| Crystal | Space group | Theory | Plasma frequency ωp [eV] |
|---|---|---|---|
| MgGa | Cmme, #67 | ML-r²SCAN | 7.7 |
| YScAl8Ni | P-6m2 | ML-r²SCAN | 4.1 |